- Al3 Au1 Ga9 Rh1 (P6/mmm, #191): ML-r2SCAN meta-GGA estimated band gap 0.00 eV
- Y2GeSi2 (P4/mbm): ML-r2SCAN meta-GGA estimated band gap 0.00 eV
- Na1 O6 Pu1 Sr2 (P21/c, #14): ML-r2SCAN+U estimated band gap 2.29 eV
- Sb4Te3Se3 (R3m): ML-TASK estimated band gap 0.57 eV